Estimates, from a fitted model

Columns: ML-estimated bulk modulus B [GPa]; ML-estimated linear thermal expansion coefficient [10⁻⁶/K]; ML-estimated enthalpy of formation [eV/atom]; ML-estimated highest phonon frequency [cm⁻¹]; ML-estimated shear modulus [gigapascals]
Tl6BClO10: 103 12.2 -1.1 1043 27.6
Cs3MnI4BO3: 15.5 28.0 -1.7 1046 6.6
Al0.54Fe0.46O2H (Pmn21): 158 9.2 -2.0 1935 92
Yb2Al4CS7: 57 10.3 -1.5 683 33.0
Ga0.95Al0.05Te: 30.2 14.4 -0.53 338 15.4
TeAs2: 45.8 15.3 -0.06 216 25.1
Zn0.9Cd0.1Se: 63 7.9 -0.8 226 26.6
Ti2AlN0.9Si0.1: 169 9.0 -1.2 581 114